Estimates from a network trained on simulations for possibly hypothetical materials (not calculations).

[ML-r2SCAN+rVV10] RbNaTi3Bi8 (space group P6/mmm): real relative permittivity (n² − k²) at 633 nm = 4.3
[ML-DFT-r2SCAN] Fe2IrCuN (iron iridium copper nitride) (space group P4/mmm): real relative permittivity (n² − k²) at 633 nm = 2.2
[ML-DFT-r2SCAN] TiCoGe (space group P-62m): real relative permittivity (n² − k²) at 633 nm = 11.8
[ML-DFT-r2SCAN] ZrTiPdRh (space group F-43m): real relative permittivity (n² − k²) at 633 nm = -4.3
[ML-DFT-r2SCAN] Ca2MgRh4As3 (calcium magnesium rhodium arsenide) (space group P3m1): real relative permittivity (n² − k²) at 633 nm = -2.4
[ML-DFT-r2SCAN] Ir2C3 (iridium carbide) (space group P-3m1): real relative permittivity (n² − k²) at 633 nm = 4.7
[ML-DFT-r2SCAN] GeVSe3 (space group P21/m): real relative permittivity (n² − k²) at 633 nm = 10.4
[ML-DFT-r2SCAN] GaZr4N3 (gallium zirconium nitride) (space group P63/mmc): real relative permittivity (n² − k²) at 633 nm = -8.2
[ML-DFT-r2SCAN] TiMo2C2 (titanium molybdenum carbide) (space group C2/c): real relative permittivity (n² − k²) at 633 nm = 2.5
[ML-DFT-r2SCAN] Mo-Os-Au compound MoOs4Au (space group F-43m): real relative permittivity (n² − k²) at 633 nm = -4.4
[ML-DFT-r2SCAN] Ta-Cr-Pd compound Ta6CrPd (space group I4/mmm): real relative permittivity (n² − k²) at 633 nm = -6.2
[ML-DFT-r2SCAN] LaCr2Si6 (lanthanum chromium silicide) (space group P6/mmm): real relative permittivity (n² − k²) at 633 nm = 10.7
[ML-DFT-r2SCAN] La-Cu-Sn compound La7Cu2Sn3 (space group Cmmm): real relative permittivity (n² − k²) at 633 nm = -1.1
[ML-DFT-r2SCAN] Th4Nb3Cu17Ni6 (space group Pbam): real relative permittivity (n² − k²) at 633 nm = -4.1
[ML-DFT-r2SCAN] Mg-Au-Ga compound Mg6AuGa2 (space group Immm): real relative permittivity (n² − k²) at 633 nm = -11.4
[ML-DFT-r2SCAN] Al-Fe-Co-Cu compound Al5Fe5Co6Cu (space group Cm): real relative permittivity (n² − k²) at 633 nm = -1.0
[ML-DFT-r2SCAN] TaB2Ge2 (space group Pnnm): real relative permittivity (n² − k²) at 633 nm = 9.6
[ML-r2SCAN+rVV10] IrSr2SiN (space group P4/mmm): real relative permittivity (n² − k²) at 633 nm = -2.8
[ML-DFT-r2SCAN] Th-Ag compound Th2Ag (space group I4/mcm): real relative permittivity (n² − k²) at 633 nm = -21.9
[ML-DFT-r2SCAN] Y2Mn8Zn8Pt (space group P4/mmm): real relative permittivity (n² − k²) at 633 nm = -4.0
[ML-DFT-r2SCAN] Ti-Mo-Ir compound Ti4MoIr5 (space group P4/mmm): real relative permittivity (n² − k²) at 633 nm = 16.4
[ML-DFT-r2SCAN] LaNiCuGe2 (lanthanum nickel copper germanide) (space group I-4m2): real relative permittivity (n² − k²) at 633 nm = 3.5
[ML-DFT-r2SCAN] Sr-Al-Mg compound SrAl5Mg2 (space group Immm): real relative permittivity (n² − k²) at 633 nm = -4.8
[ML-DFT-r2SCAN] W2Pd6Ga2Ti8Zr3 (space group Cm): real relative permittivity (n² − k²) at 633 nm = -1.2